crystal & functional & remark & electron barrier from the first layer into the second [eV] \\
\hline
La$_{0.5}$Bi$_{0.5}$Al$_{0.25}$Sc$_{0.75}$O$_{3}$/SrGeO$_{3}$ heterojunction on LaScO$_{3}$(001) & an ML model of a dielectric-dependent hybrid with spin–orbit coupling & this method failed a lab check & -2.20 \\
KTa$_{0.25}$Sb$_{0.75}$O$_{3}$/K$_{0.5}$Ag$_{0.5}$TaO$_{3}$ heterojunction on KTa$_{0.75}$Sb$_{0.25}$O$_{3}$(001) & an ML model of a dielectric-dependent hybrid with spin–orbit coupling & this method failed a lab check & 1.15 \\
SrZr0.75Sn0.25O3/K0.5Ag0.5Ta0.75Sb0.25O3 on SrZr0.5Ti0.5O3(001) & an ML model of a dielectric-dependent hybrid with spin–orbit coupling & this method failed a lab check & -2.07 \\
β-Al$_{0.5}$In$_{0.5}$GaO$_{3}$/β-Ga$_{2}$O$_{3}$ heterojunction on β-Al$_{0.75}$In$_{0.5}$Ga$_{0.75}$O$_{3}$(001) & an ML model of a dielectric-dependent hybrid with spin–orbit coupling & this method failed a lab check & -0.07 \\